- TaC(100) contact to cubic CdS(110): ML-r2SCAN+rVV10 with HSE06 band edges (remark: this method failed a lab check) n-type SBH 0.2 eV
- BeSe(111)A/CuGaSe2(110), lattice match 2: ML-r2SCAN+rVV10 (remark: this method failed a lab check) work per unit area to separate the interface into two free surfaces 0.8 J/m^2